Compound, Functional, Remark, Result
CuPd(110) on Mo2B(101) (CuAl2 structure), ML-r2SCAN+rVV10, this method failed a lab check, ideal work of separation 4.1 J/m²
"amorphous SiO2/HfO2 with a mixed-oxide dipole layer (75% Ag, 25% Na)", ML-r2SCAN meta-GGA, a learned potential made the glass; this method failed a lab check; the HfO2 is largely crystalline, ΔV_th -1.14 V